# Estimates from a network trained on simulations for possibly hypothetical materials (not simulated directly)

- AuCo2Ge2 [C2/m]: ML-DFT-r2SCAN real part of the relative permittivity at 633 nm 4.6
- Ca2Si3Ti6 [P-62m]: ML-DFT-r2SCAN real part of the relative permittivity at 633 nm 2.4